Estimated by a model fitted to DFT

At the surrogate r²SCAN+rVV10 level, trimolybdenum silicide (110) (Pm-3n)/dirhodium phosphide (110) (Fm-3m) shows a work of separation (WoS) of 4.26 J m⁻².